Machine-learning estimates (not first-principles results)

1L-MoSi₂N₄ in contact with graphite by ML-r2SCAN+rVV10 -> unrelaxed W_sep 0.3 J m-2